Crystal & Space group & System & Functional & Result \\
\hline
(100) IrOs$_{3}$Hf$_{4}$ surface & Im$\bar{3}$m, no. 229 & - & ML-RPBE & DFT-RPBE adsorption energy E$_{ads}$ of H -0.83 eV \\
(01$\bar{1}$5) Rh$_{3}$Ti surface & R3m, no. 160 & - & ML-RPBE & DFT-RPBE adsorption energy E$_{ads}$ of H -0.64 eV \\
NdCr2Si2O(001) slab & P4/mmm & - & ML-r²SCAN & r²SCAN ΔE$_{ads}$(C) 2.59 eV \\
Gd4Si3 & I-43d & (611) surface & ML-BEEF-vdW, on RPBE's structures & BEEF-vdW-computed energy of adsorption for COOH -2.15 eV \\
AlO2 & P42/mnm & (110) surface & ML-RPBE & DFT-RPBE adsorption energy E$_{ads}$ of H -1.41 eV \\
(111) Cu$_{2}$SrAs$_{2}$ surface & I4/mmm, no. 139 & - & ML-RPBE & DFT-RPBE adsorption energy E$_{ads}$ of H 0.19 eV \\
(001) UScCa$_{2}$O$_{6}$ surface & P2$_{1}$2$_{1}$2$_{1}$, no. 19 & - & ML-RPBE & ΔE_CO* (RPBE) -0.52 eV \\
(11$\bar{2}$3) Co$_{4}$CeLa$_{2}$ surface & R$\bar{3}$m, no. 166 & - & ML-RPBE & DFT-RPBE adsorption energy E$_{ads}$ of O -2.21 eV \\